According to ML-r2SCAN+U, LaScIrRhO6 (space group Pnma) has a hole mass of 2.71 m0.
At the ML-r²SCAN level, the La impurity in Ti at T = 600 K shows a grain boundary segregation free energy of -0.44 eV.
According to ML-r2SCAN+rVV10, MgBeSb2SeO8 (space group I-4) has a ΔE_f of -1.70 eV per atom.
At the ML-r2SCAN with HSE06 band edges level, Al vacancy in LiAlC (space group P63mc) (in the growth that favours it most) (remark: further charges may be stable) shows a formation energy ΔE_f with the Fermi level at the center of the bandgap of 3.65 eV.
According to ML-r²SCAN, HfVZn2 (space group R3m) has a Drude plasma energy ħΩ_p of 2.47 eV.
According to ML-HSE, amorphous Si13Sb29Se58 (remark: a learned potential made the glass) has a predicted bandgap without tail states of 2.14 eV.
At the ML-r2SCAN+rVV10 level, Pm-3m PdCu3(110) on F-43m CdTe(110) (remark: this method failed a lab check) shows an interface separation energy of 1.64 J m-2.
At the ML-HSE06 with spin–orbit coupling level, ZnTe/Cd0.6875Mg0.3125S0.75Te0.25 on InP(001) (remark: this method failed a lab check) shows a VBM of ZnTe relative to Cd0.6875Mg0.3125S0.75Te0.25 of 0.96 eV.